| Formula | Space group | Functional | Remark | Predicted band gap [eV] |
|---|---|---|---|---|
| YHf2ZrN5 | Cmcm | ML-HSE06 | - | 0.90 |
| Sr2(SeO4)2·H2O | P31 | ML-HSE06 | - | 5.92 |
| AcMoO4I | P21/c | ML-GW (G₀W₀@r2SCAN) | - | 3.82 |
| YScSiO5 | C2/c | ML-HSE06 | - | 6.33 |
| Ag2ZnGeTe3S | Cm | ML-HSE06+D3 | - | 0.60 |
| ReCl7 | P-1 | ML-HSE06 | - | 1.09 |
| Mg22Zn7CdTe30 | R3 | ML-HSE06 | - | 2.82 |
| CsTb5Te8 | C2/m | ML-HSE06 | 4f levels left out | 1.50 |
| Sr5V3O12Br | P63/m | ML-HSE06 | - | 5.18 |
| Cs8Na4Ag6Sb3P3 | P-1 | ML-HSE06 | - | 1.51 |
| SrCuSn2Ge | I4mm | ML-HSE06 | - | 0.00 |
| Rb2GaHF4 | C2/m | ML-HSE06 | - | 6.87 |
| Li3SbSe4 | Pna21 | ML-HSE06 | - | 2.51 |
| ordered CsI0.8Cl0.2 | Immm | ML-DD-r2SCANH with spin-orbit coupling | - | 6.54 |
| GaIn2N3 | Cm | ML-HSE06+D3 | - | 1.35 |
| C8H10Cl2MnN4O2 | C2/c | ML-HSE06 | - | 3.04 |
| Lu2Si3O3P4 | P-421m | ML-HSE06 | - | 1.57 |
| CuRh(SO4)2 | C2/m | ML-HSE06 | - | 1.83 |
| LaAg2Se3 | C2/m | ML-HSE06 | - | 0.00 |
| BeGa2GeN4 | P-42m | ML-HSE06 | - | 3.71 |
| HfTi2Pt9S16O8 | Pm-3m | ML-HSE06 | - | 1.15 |
| Ag16SnMg7Ge8Se32 | P1 | ML-HSEsol | - | 1.17 |
| Ge5H5NO3MoMg | P21/c | ML-HSE06 | - | 1.52 |
| Ba2Cu2USe5 | C2/m | ML-HSE06 | - | 1.52 |